Estimates only: a machine-learned model predicted what each named method would give, and no value below is a calculation or measurement. Some random noise has been added.

ML-HSE06 association energy (energy released on pairing, with all species neutral) for Nb substituting for Ge and one Co atom in an interstitial position on neighbouring sites in germanium: 1.2 eV.
With exchange and correlation described by ML-HSE06, the neutral binding energy (referenced to the two isolated neutral defects, positive if pairing is favoured) for the 1NN complex of an extra Hf atom between lattice sites with an extra Ni atom between lattice sites in SiGe is 1.2 eV.
With the ML-HSE06 functional, the trap binding energy (last interstitial only, all species neutral, positive if trapped) for the complex formed when O at an interstitial site joins a vacancy with four S on neighbouring lattice sites in Si works out to about 1.6 eV.
Turning to the F_Si substitutional defect paired with substitutional Sc at nearest-neighbour distance in Si (Fd-3m), the ML-HSE06 pair binding energy (energy of the isolated neutral defects minus that of the neutral pair) amounts to 3.76 eV.
With ML-HSE06, the interstitial trapping energy (energy before capture minus energy after, neutral charge states throughout) for a single vanadium interstitial added to a cluster of three Al substituted next to a vacancy in silicon is 2.0 eV.
For the binding energy (drop in energy from two distant neutral defects to one neutral pair) of the Ti_i defect immediately neighbouring a substitutional Cd atom in silicon, ML-HSE06 yields 2.1 eV.
With exchange and correlation described by ML-HSE06, the pairwise binding energy for the Ta_Ge substitutional defect directly beside a monovacancy in Ge (remark: all defects neutral) is about 2.05 eV.
For the first-neighbour pair formed by an interstitial H atom and an interstitial Ru atom in SiGe, ordered as zinc blende (the real alloy is random), we find the ML-HSE06 pairing energy (isolated neutral defects minus neutral pair, positive if bound) to be 1.4 eV.
